# A fitted model's guesses (not calculations)

With ML-HSE06 with spin–orbit coupling, we obtain for InAs0.3125P0.6875/Al0.6875Ga0.3125As0.8125Sb0.1875 on GaSb(001) (remark: this method failed a lab check) a valence band discontinuity ΔEv (positive if higher in InAs₀.₃₁₂₅P₀.₆₈₇₅) of -0.26 eV.